Surrogate-model predictions

ML-estimated r²SCAN+rVV10 gives the tetragonal CdZnTe2(100) [zincblende (110)]/cubic KHgF3(100) interface an interface separation energy of 1.1 J m⁻². ML-estimated r²SCAN+rVV10 gives I4/mmm La2BiO2(101) on P-3m1 Sb2Te(0001) an interface separation energy of 0.83 J m⁻².